AuKBr2 (R-3m) | ML-r2SCAN+rVV10 | mh: 2.63 m0
Sn5Al6 (10-1) surface (Immm) | ML-r2SCAN meta-GGA | surface energy: 0.57 J/m^2
In0.125Ga0.875As0.375Sb0.625/In0.8125Al0.125Ga0.0625As heterojunction (substrate: InP(001)) | ML-HSE06 + spin-orbit coupling (remark: this method failed a lab check) | valence band offset Ev(In0.125Ga0.875As0.375Sb0.625) − Ev(In0.8125Al0.125Ga0.0625As): 0.55 eV
BaYCoNi2Sb3Se10 (C2/c) | ML-r2SCAN meta-GGA (remark: without LO-TO splitting) | highest-frequency Γ mode without LO–TO splitting: 254 cm^-1
BiYK2Te4 (111) surface (P2/m) | ML-r2SCAN+rVV10 | E_vac − E_VBM: 4.80 eV
P63/mmc Zr(10-11) on P63/mmc Zr(0001) | ML-r2SCAN+rVV10 (remark: this method failed a lab check) | ideal work of separation: 3.71 J/m^2
Am3Ca4Sr2O12 (P-1) | ML-r2SCAN+D4 | E_f: -3.10 eV/atom
Pd2PtGa (P2/m) | ML-r2SCAN meta-GGA | E_f: -0.49 eV/atom